We study Re3Si2Se5S5, whose ML-estimated energy gap is 1.9 electron volts.

We study RbSnAsSe₅, whose ML-estimated energy gap is 1.2 electron volts.

We study Mo₀.₃₃Hf₀.₆₇B₂, whose ML-estimated Debye temperature is 720 K.

We study SnRu, whose ML-estimated bulk modulus is 117 gigapascals.